Values estimated by a neural network for possibly hypothetical materials (not first-principles results).

At the ML-r2SCAN+rVV10 level, Re(0001) on an α-cristobalite-type SiO₂(001) substrate (remark: this method failed a lab check) shows a Young's contact angle of 106 deg.

At the ML-r2SCAN+rVV10 level, AlN(0001)A with a FeP₂(010) overlayer shows a minimum atom–atom distance between film and substrate of 1.7 angstrom.